Estimated by a model fitted to DFT

formula, functional, remark, work of separation [J/m²]
orthorhombic PdSi(111) on a cubic VN(100) substrate, ML-estimated r²SCAN+rVV10, -, 1.4
tetragonal CuAl2(211) on a tetragonal MnF2(100) substrate, ML-estimated r²SCAN+rVV10, this method failed a lab check: work of separation, 1
orthorhombic Pt3Ge2(101) on an orthorhombic Ni2Si(100) substrate, ML-estimated r²SCAN+rVV10, -, 3
P-3m1 Sc2C(0001) on P63/mmc MoS2(0001), ML-estimated r²SCAN+rVV10, this method failed a lab check: work of separation, 2.9
cubic MgRh2O4(100) on a cubic InP(100) substrate, ML-estimated r²SCAN+rVV10, -, 3.1
orthorhombic ZrSi2(021) on a cubic TiRe(100) substrate, ML-estimated r²SCAN+rVV10, -, 5.1
tetragonal TaNi2(112) on a rhombohedral Bi2Te2Se(0001) substrate, ML-estimated r²SCAN+rVV10, this method failed a lab check: work of separation, 1.7
tetragonal Ta2Si(101) on a cubic Ti3AlC(110) substrate, ML-estimated r²SCAN+rVV10, -, 5
monoclinic InNbO4(010) on a monoclinic Sr2B2O5(100) substrate, ML-estimated r²SCAN+rVV10, -, 0.8
cubic TiC(100) on an orthorhombic CaAg(111) substrate, ML-estimated r²SCAN+rVV10, -, 1.6
cubic LaNi2(110) on a trigonal Cs2PtC2(10-10) substrate, ML-estimated r²SCAN+rVV10, this method failed a lab check: work of separation, 0.7
Pm-3m LaZn(100) on Fd-3m CoAl2O4(100), ML-estimated r²SCAN+rVV10, this method failed a lab check: work of separation, 3.3
I-42d CuAlS2(110) on Cc Cu2GeS3(010), ML-estimated r²SCAN+rVV10, -, 1.4
hexagonal HfB2(10-11) on a cubic Co(111) substrate, ML-estimated r²SCAN+rVV10, -, 4.3
hexagonal BaAg5(10-10) on a cubic Ta(110) substrate, ML-estimated r²SCAN+rVV10, -, 2.7
tetragonal CdAs2(110) on a hexagonal InN(10-10) substrate, ML-estimated r²SCAN+rVV10, -, 1.1